Estimated by a model fitted to DFT

With ML-predicted r2SCAN+rVV10, we obtain for a film of Pd(001) on Fe2P-structured Pd2Si(11−21) (remark: this method has passed no lab check, and failed one on pairs that react) a work of separation of 3.64 J/m².
Calculations on a Ni3S2(10-11)/Sc5Ge3(10-10) junction with ML-predicted r2SCAN+rVV10 yield a work of separation of 2.91 J/m².
With ML-predicted r2SCAN+rVV10, we obtain for a film of Ti(0001) on fluorite-structured ThO2(111) (remark: this method failed a lab check: a work of adhesion's change between two substrates) a work of separation of 1.86 J/m².
With ML-predicted r2SCAN+rVV10, we obtain for P-3m1 Ag2F(10-10) on F-43m AlAs(100) (remark: this method failed a lab check: work of separation) a work of separation of 2.7 J/m².
Calculations on a Ti2GaC(0001)/Sr2Si(100) junction with ML-predicted r2SCAN+rVV10 (remark: this method failed a lab check: work of separation) yield a work of separation of 1.97 J/m².
With ML-predicted r2SCAN+rVV10, we obtain for a TiSi(210)/CdAs2O6(10-10) junction (remark: this method failed a lab check: work of separation) a work of separation of 3.19 J/m².
With ML-predicted r2SCAN+rVV10, we obtain for Pmmn Cu3Al(100) on R-3c NaNO3(0001) (remark: this method failed a lab check: work of separation) a work of separation of 1.17 J/m².
Calculations on I4/mmm MoSi2(110) on P-3m1 Ti2O(0001) with ML-predicted r2SCAN+rVV10 yield a work of separation of 4.73 J/m².
Calculations on a NbAu2(10-10)/cubic ZrO2(111) junction with ML-predicted r2SCAN+rVV10 (remark: this method failed a lab check: work of separation) yield a work of separation of 2.16 J/m².
With ML-predicted r2SCAN+rVV10, we obtain for a CuAl2(110)/SrCl2(111) junction (remark: this method failed a lab check: work of separation) a work of separation of 0.41 J/m².
Calculations on a ZrSi(010)/Sn(100) junction with ML-predicted r2SCAN+rVV10 yield a work of separation of 1.45 J/m².
With ML-predicted r2SCAN+rVV10, we obtain for a TmAu(111)/MnTe(10-12) junction (remark: this method failed a lab check: work of separation) a work of separation of 1.62 J/m².